Machine-learning estimates, not calculations

{"compound": "cuprite Cu2O", "system": "Lu occupying one Cu site and Zn on the Cu sublattice side by side", "method": "surrogate HSE06", "pair binding energy at total charge +3 [eV]": -0.69}
{"compound": "wurtzite GaN", "system": "single Hf atom replacing Ga paired with Be occupying one Ga site at nearest-neighbour distance", "method": "ML-estimated HSE06", "binding energy at E_F = mid-gap [eV]": 0.59}
{"compound": "bulk 2H-WSe2", "system": "complex of Na in place of one W atom and a S_Se substitution", "method": "estimated HSE06", "energy gain upon Na_W(-4) + S_Se(0) → Na_W–S_Se(-4) [eV]": 0.24}
{"compound": "C", "space_group": "Fd-3m", "system": "Ti on C's site next to interstitial Cr", "method": "ML-estimated HSE06", "complex binding energy for total charge -1 [eV]": 2.4}
{"compound": "zinc-blende GaAs", "system": "one Be atom in place of a host Ga atom as a nearest neighbour of one Mo atom in place of a host Ga atom", "method": "ML-estimated HSE06", "binding energy of the pair in charge state +1 [eV]": 0.49}
{"compound": "sphalerite ZnSe", "system": "chlorine on the selenium site beside an arsenic atom occupying a selenium site", "method": "ML-estimated HSE06", "energy lowering upon pairing, As_Se(0) + Cl_Se(+1) → As_Se–Cl_Se(+1) [eV]": 0.18}
{"compound": "monoclinic ZrO2", "system": "interstitial Zr atom and one F atom in place of a host O atom side by side", "method": "ML-HSE06", "reaction energy gain for F_O(0) + Zr_i(-1) + e⁻ → F_O–Zr_i(-2) [eV]": 0.95}
{"compound": "β-Ga2O3", "system": "substitutional Cl on the O site directly beside one Te atom in place of a host O atom", "method": "ML-estimated HSE06", "binding energy in the neutral charge state [eV]": 0.15}
{"compound": "hexagonal BN", "system": "Y_B-Zn_B complex", "method": "ML-predicted HSE06", "binding energy (positive if they attract) (between neutral defects) [eV]": 0.97}
{"compound": "Si", "system": "complex formed by a substitutional In dopant and an interstitial vanadium atom", "method": "estimated HSE06", "binding energy (positive if they attract) (between neutral defects) [eV]": 1.54}
{"compound": "wurtzite BeO", "space_group": "P63mc", "system": "nearest-neighbor pair of W in place of one Be atom and Ge substituting for Be", "method": "ML-predicted HSE06", "association energy for Ge_Be(0) + W_Be(-2) → Ge_Be–W_Be(-2) [eV]": 1.6}
{"compound": "molybdenite (MoS2)", "space_group": "P63/mmc", "system": "Zn occupying one Mo site in the first coordination shell of a single Co interstitial", "method": "surrogate HSE06", "binding energy at E_F = mid-gap [eV]": 1.23}